Estimated by a model fitted to DFT

Within surrogate r²SCAN+rVV10, I4/mcm Ta2B(101) on Cmcm ScGe2(010) is found to have a work of separation of 4.05 J/m².
the P2_1/c Bi2O3(010)/P4_2/mnm TiO2(100) interface was studied in surrogate r²SCAN+rVV10, where its work of separation equals 0.5 J/m².